Crystal  Space group  Theory  Remark  Result
Ta3Ti8Nb2Pt15  Cmmm  ML-r²SCAN  -  66 component of the elastic stiffness tensor in Voigt notation 100.9 GPa
LuPu2O6  Immm  ML-r²SCAN  -  energy by which FM order is favored over the best competing order 7 meV per magnetic atom
amorphous Al56La35Ti9 oxide  -  ML-r²SCAN+rVV10  a learned potential made the glass  mean bond distance 2.138 Å
Cs2Ti8PdBe7HgS8  P1  ML-r²SCAN+rVV10  -  E_coh per atom 4.70 eV atom⁻¹